Estimated by a model fitted to DFT

1. 3C-SiC, As_C-V_C pair [+1]: surrogate r2SCAN rate-limiting migration barrier 5.7 eV
2. m-ZrO2, O_i interstitial beside substitutional Ga on the Zr sublattice: ML-HSE06 (remark: shallow levels aren't counted) ε(+2/+1) above the valence band maximum 0.54 eV